Estimates, from a fitted model

# ML-estimated phononic thermal conductivity [W/(m K)]; ML-estimated Debye temperature [K]
EuAuTi (P6₃/mmc): 3.8 180
KBa₀.₀₈Sr₀.₉₂Sb: 0.9 198
YN0.9Li0.1: 7.1 504
Ag₂S₅Sb₂Sn: 0.55 200
YbAu₃.₇Al₈Si₁.₃: 2.9 298
Ce₀.₉₁Hf₂Fe₂Sb₁₁.₉₇: 1.4 267
In₂Cu₂Ge₂Te₄S₃: 1.7 210
BaBe2As2: 5.7 348
La5Mn4Si6: 4.7 302
EuCr₆Se₈: 2.0 240
CsLaSe2: 1.6 188
Mn₀.₈₈₂Cu₁.₀₆As₀.₉₆S₀.₀₉₈: 2.0 261
As0.66P0.34: 9 262
Cd3As1.96Sb0.04: 0.72 185
Li3AsSe4: 1.5 207
Pb0.9Sn0.1S: 1.0 199
RuGe₀.₃Sb₂Te₀.₇: 1.7 256
CsDySnS₄: 1.3 187
Cu₀.₀₀₉Co₀.₀₀₁Bi₂TeSe₂: 0.8 168
NaHgP: 0.9 194
Ta₀.₇₂₉Pd₀.₀₈₁CoAs: 3.7 327
Zr₀.₈₅CoSb₀.₂As₀.₈ (F-43m): 10 416
InCoNb (F-43m): 6.3 333
GeS₇SbSc₃: 1.8 312
Ce₅Zr₂As₆: 4.4 258
AgSe: 0.62 152
TiOS: 4.4 435
Ti₅GaSb₂: 5.6 348
Sr2PdSe2: 2.0 235
BaBi₂Cd₂: 1.3 153
SmCrP₃: 5.4 411